Surrogate-model predictions

## Fddd Sc2S3(001) on R-3m CaCN2(01-12)
surrogate r2SCAN+rVV10 results
work of separation: 1.16 J/m²

## bcc W (100) deposited on cubic LaS (100)
surrogate r2SCAN+rVV10 results
work of separation: 2.07 J/m²